Formula	Space group	Case	Functional	Remark	Result
Mg0.1875Zn0.8125Se/GaAs heterostructure, strained to Si0.75Ge0.25 (001)	-	-	ML-HSE06+SOC	-	estimated band gap Eg of the second layer 1.26 eV
PbCu16Cd8Si7As16S16	P2	-	ML-r²SCANh	-	estimated energy gap including spin-orbit interaction 0.74 eV
VInCuAgPd2Se6	P-42m	-	ML-r2SCAN	probably metallic, and in good metals electrons carry most of the heat	minimum lattice contribution to the thermal conductivity 0.405 W/m-K
orthorhombic Ag2ZnSiTe2Se2	Fmm2, no. 42	-	ML-r²SCAN+rVV10	-	P-wave velocity VP 3.61 km s⁻¹
cubic Mg3V3Fe13Pd2Au3	F-43m, no. 216	-	ML-r2SCAN	-	11 component of the elastic stiffness tensor in Voigt notation 198 GPa
amorphous Zn84Al10Ga6 oxide	-	-	ML-r²SCAN+rVV10	a learned potential made the glass	bond length averaged over all bonds 1.952 Å
hexagonal Mo2Se3O	P-6m2, no. 187	evaluated at temperature T = 300 K	ML-r²SCAN+rVV10	-	phononic thermal diffusivity 19.1 mm²/s
orthorhombic Hg7P10	Fdd2, no. 43	-	ML-r²SCAN+SOC	-	r2SCAN band gap with spin-orbit coupling 0.98 eV